Estimated by a model fitted to DFT

* zincblende gallium antimonide, cadmium–vacancy complex (CdGa–VGa): ML-estimated HSE pair binding energy for Cd_Ga′ + Vac_Ga′′ -> (Cd_Ga-Vac_Ga)′′′ (energy cost of separating the pair) -0.21 eV
* tetragonal zirconium dioxide, chromium interstitial migration, charge state 0: ML-predicted r²SCAN migration barrier 1.83 eV
* hexagonal gallium(III) nitride, rhenium–tin complex (ReGa–SnGa): ML-HSE (remark: shallow levels aren't counted) (2+/3+) level relative to the valence band maximum 1.17 eV
* polar orthorhombic hafnia, iron interstitial migration, charge state +2: ML-r²SCAN migration barrier 2.37 eV
* ordered Hf0.5Zr0.5O2 (Pc), calcium–yttrium complex (CaHf–YHf), an ordered alloy: estimated HSE pair binding energy for neutral defects (energy cost of separating the pair) 0.61 eV
* bixbyite indium(III) oxide (Ia-3), silicon–chlorine complex (Si_In–Cl_i): estimated HSE pair binding energy for neutral defects (energy cost of separating the pair) 0.3 eV
* diamond-cubic Ge (Fd-3m), interstitial Cr next to interstitial F: estimated HSE pair binding energy for Fermi level at the valence band maximum (energy cost of separating the pair) 0.71 eV
* zircon-type hafnium orthosilicate, germanium–zinc complex (GeSi–ZnHf): ML-estimated HSE pair binding energy for Ge_Si^× + Zn_Hf′ -> (Ge_Si-Zn_Hf)′ (energy cost of separating the pair) 0.3 eV
* zincblende gallium(III) phosphide, zinc–fluorine complex (Zn_Ga–F_i): estimated HSE pair binding energy for neutral defects (energy cost of separating the pair) 1.14 eV
* beta-gallium(III) oxide, manganese–zirconium complex (MnGa–ZrGa): estimated HSE pair binding energy for neutral defects (energy cost of separating the pair) 1.96 eV
* rutile SnO2 (P42/mnm), Al on Sn's site next to Sr on Sn's site: estimated HSE (remark: shallow levels aren't counted) (2-/-) level relative to the valence band maximum 1.55 eV
* β-Si3N4 (P63/m), Fe on Si's site next to Sb on Si's site: estimated HSE (remark: shallow levels aren't counted) acceptor ionization energy (-/0) 3.19 eV
* rutile germania, chlorine–chlorine complex (ClO–ClO): ML-estimated HSE pair binding energy for Fermi level in the middle of the gap (energy cost of separating the pair) -0.11 eV
* zincblende Si0.5Ge0.5, tin–copper complex (Sn_Si–Cu_i), an ordered alloy: ML-predicted HSE pair binding energy for Sn_Si^× + Cu_i^• -> (Sn_Si-Cu_i)^• (energy cost of separating the pair) 0.12 eV
* wurtzite zinc(II) oxide (P63mc), bromine–chromium complex (Br_O–Cr_i): surrogate HSE (remark: shallow levels aren't counted) (+/2+) level's depth below the conduction band minimum 0.78 eV
* 3C-silicon carbide, silicon-vacancy-assisted migration of silicon-site bismuth, charge state +1: ML-predicted HSE migration barrier 7.05 eV
* zinc-blende GaAs (F-43m), Na on Ga's site next to interstitial H: surrogate HSE (remark: shallow levels aren't counted) (-/0) level's depth below the conduction band minimum 1.28 eV
* wurtzite aluminum nitride, lutetium–manganese complex (LuAl–MnAl): estimated HSE pair binding energy for Lu_Al^× + Mn_Al^• -> (Lu_Al-Mn_Al)^• (energy cost of separating the pair) 0.19 eV
* zincblende cadmium telluride, manganese interstitial migration, charge state 0: ML-r²SCAN migration barrier 0.44 eV
* theta-aluminum oxide, selenium on the oxygen site neighboring an interstitial vanadium atom: ML-HSE (remark: shallow levels aren't counted) (0/+) level relative to the valence band maximum 5.05 eV
* diamond cubic Si (Fd-3m), Lu on Si's site next to a vacancy of Si: surrogate HSE (remark: shallow levels aren't counted) acceptor ionization energy (-/0) 0.62 eV
* zincblende zinc sulphide, hafnium–antimony complex (HfZn–SbZn): surrogate HSE (remark: shallow levels aren't counted) (+/2+) level's depth below the conduction band minimum 1.68 eV
* CaF2 (Fm-3m), O on F's site next to Re on Ca's site: estimated HSE (remark: shallow levels aren't counted) (+/2+) level relative to the valence band maximum 3.79 eV
* rhombohedral yttrium oxyfluoride, zirconium interstitial migration, charge state +2: ML-HSE migration barrier 1.93 eV